Estimates, from a fitted model

Thanks — so Sn0.9Ti0.1O (R3m, #160) has an ML-estimated E_g of 2.2 eV, right?

Thanks — so Zn2Ir2S5 has an ML-estimated E_g of 1.7 eV, right?

Thanks — so Si2P2S9 has an ML-estimated E_g of 2.7 eV, right?

Thanks — so Tl4CaSe3 has an ML-estimated E_g of 1.2 eV, right?

Thanks — so Mg6PtO8 has an ML-estimated E_g of 3.0 eV, right?

Thanks — so MgTa2S6 (P42/mnm) has an ML-estimated E_g of 1.4 eV, right?

Thanks — so Cr2Yb2Na5Cl13 has an ML-estimated E_g of 2.0 eV, right?

Thanks — so PbTe0.5Se0.35S0.144Co0.006 has an ML-estimated E_g of 0.36 eV, right?

Thanks — so F has an ML-estimated E_g of 6.1 eV, right?

Thanks — so La0.99B0.01RhO3 has an ML-estimated E_g of 1.2 eV, right?

Thanks — so P3BrO4 has an ML-estimated E_g of 4.7 eV, right?

Thanks — so Ba0.79Ca0.21SnO3 has an ML-estimated E_g of 3.8 eV, right?

Thanks — so Sm2Rb2As2S9 has an ML-estimated E_g of 2.5 eV, right?

Thanks — so Ag8Ge0.92Sn0.08S6 has an ML-estimated E_g of 1.2 eV, right?

Thanks — so Li0.95Ag0.05GaSe2 has an ML-estimated E_g of 3.5 eV, right?

Thanks — so Cs0.8Rb0.2W3Cl9 (P-3, #147) has an ML-estimated E_g of 1.9 eV, right?